Surrogate-model predictions

Crystal	Space group	Case	Theory	Remark	Result
InGaZnO4	#10	cobalt–aluminum defect pair (Co_i–Al_Zn), ordered arrangement of the alloy atoms	ML-DFT-HSE06	-	E_bind (positive = bound) for neutral pair from neutral constituents -0.45 eV
cubic Sc2O3	Ia-3	Ca on Sc's site next to F on O's site	ML-predicted DFT-HSE06	-	E_bind (positive = bound) for neutral pair from neutral constituents 5.2 eV
zinc-blende BN	#216	vacancy-mediated rhenium diffusion on the boron sublattice, triply negative	ML-predicted DFT-r2SCAN	-	migration barrier 3.85 eV
CuAu-I ordered In0.5Ga0.5As	-	tantalum–beryllium defect pair (Ta_Ga–Be_Ga), ordered arrangement of the alloy atoms	surrogate DFT-HSE06	shallow levels aren't counted	charge-state transition level (+/0) referenced to the VBM 0.6 eV
diamond cubic Si	#227	complex of the vanadium interstitial and the chromium interstitial	estimated DFT-HSE06	shallow levels aren't counted	charge-state transition level (2+/+) referenced to the VBM 0.28 eV
monoclinic HfO2	-	iron–yttrium defect pair (Fe_i–Y_Hf)	ML-estimated DFT-HSE06	shallow levels aren't counted	charge-state transition level (+/0) referenced to the VBM 2.59 eV
wurtzite AlN	#186	sodium–germanium defect pair (Na_Al–Ge_Al)	surrogate DFT-HSE06	-	E_bind (positive = bound) for (Ge_Al–Na_Al)^{0} from Ge_Al^{+} + Na_Al^{-} 0.76 eV
Al2O3	C2/m	Nb migration by the interstitial mechanism, θ-phase, charge +4	estimated DFT-r2SCAN	-	migration barrier 1.68 eV
alpha-quartz GeO2	P3121	Ti on Ge's site next to interstitial Fe	surrogate DFT-HSE06	-	E_bind (positive = bound) for Fermi level at the host's own trapped hole's level 0.04 eV
4H-SiC	-	sulfur–sulfur defect pair (S_C–S_C)	ML-predicted DFT-HSE06	-	E_bind (positive = bound) for (S_C–S_C)^{2+} from S_C^{+} + S_C^{+} 0.28 eV
hafnon (HfSiO4)	-	tungsten–nitrogen defect pair (W_Si–N_O)	ML-predicted DFT-HSE06	-	E_bind (positive = bound) for neutral pair from neutral constituents 2.92 eV
2H-WSe2	-	lanthanum–chlorine defect pair (La_W–Cl_Se)	ML-DFT-HSE06	shallow levels aren't counted	charge-state transition level (0/-) referenced to the VBM 0.62 eV